Surrogate-model predictions

compound  theory  remark  ideal work of separation [J m⁻²]
cubic BAs(111)B/rhombohedral InSe(0001)  ML-r2SCAN+rVV10  -  0.34
hexagonal Sc$_5$Ge$_3$(10$\bar{1}$0)/tetragonal SnO$_2$(100)  ML-r2SCAN+rVV10  this method failed a lab check: work of separation  5.12
C2/m TaSb2(10-1) on Fd-3m PrPt2(111)  ML-r2SCAN+rVV10  -  2.28
interface between Na(110) and KCl(001)  ML-r2SCAN+rVV10  this method failed a lab check: a work of adhesion's change between two substrates  0.17
orthorhombic ZrSi(001)/trigonal Ta$_2$C(01$\bar{1}$1)  ML-r2SCAN+rVV10  -  3.21
hexagonal Mo$_2$GaC(10$\bar{1}$2)/tetragonal ZnF$_2$(100)  ML-r2SCAN+rVV10  this method failed a lab check: work of separation  1.17
CsCl-type ThTe(110)/cubic BaTe(100)  ML-r2SCAN+rVV10  this method failed a lab check: work of separation  0.65
hexagonal Co(10$\bar{1}$0)/hexagonal perovskite Ba$_5$Nb$_4$O$_{15}$(0001)  ML-r2SCAN+rVV10  this method failed a lab check: work of separation  0.7
interface between TiAl(101) and W-terminated WC(0001)  ML-r2SCAN+rVV10  this method has passed no lab check, and failed one on pairs that react  4.6
interface between Bi(0001) and C-terminated WC(0001)  ML-r2SCAN+rVV10  this method has passed no lab check, and failed one on pairs that react  1.54
orthorhombic Ir$_2$Si(001)/hexagonal La(0001)  ML-r2SCAN+rVV10  -  3.89
L12 CuAu$_3$(110)/rhombohedral Ba$_3$As$_2$O$_8$(0001)  ML-r2SCAN+rVV10  this method failed a lab check: work of separation  0.71
monoclinic Y$_2$Si$_2$O$_7$(110)/hexagonal AlN(11$\bar{2}$0)  ML-r2SCAN+rVV10  -  1.82
hexagonal NbSi$_2$(10$\bar{1}$1)/orthorhombic SnS(100)  ML-r2SCAN+rVV10  this method failed a lab check: work of separation  1.02
C49 ZrSi$_2$(001)/hexagonal LaCu$_2$(0001)  ML-r2SCAN+rVV10  -  2.88
Fd-3m LaMg2(111) on R-3m Y2C(10-14)  ML-r2SCAN+rVV10  -  1.5
hexagonal TaSi$_2$(10$\bar{1}$1)/D03 LaMg$_3$(111)  ML-r2SCAN+rVV10  -  2.8
Fm-3m Co2MnSi(211) on Pm-3m TiIr3(100)  ML-r2SCAN+rVV10  -  4.82
PbFCl-type NdOCl(001)/tetragonal Sr$_2$TiO$_4$(001)  ML-r2SCAN+rVV10  -  0.51
cubic HfRu(100)/PbFCl-type BaHCl(001)  ML-r2SCAN+rVV10  this method failed a lab check: work of separation  1.06
tetragonal Nb$_4$N$_5$(100)/hexagonal SrAgP(10$\bar{1}$0)  ML-r2SCAN+rVV10  this method failed a lab check: work of separation  1.09
I4/mmm NbGa3(112) on P21/m HfSe3(101)  ML-r2SCAN+rVV10  this method failed a lab check: work of separation  1.09
Pm-3m NdHg(111) on Pm-3m CoAl(100)  ML-r2SCAN+rVV10  -  3.66
Au(111) on Zr-ended SrZrO3(101) (orthorhombic perovskite structure)  ML-r2SCAN+rVV10  this method failed a lab check: a work of adhesion's change between two substrates  1